At the ML-r2SCAN+rVV10 level, Rh5AgIn6 (001) in Pmmm, orthorhombic shows a surface energy of 1.31 J/m².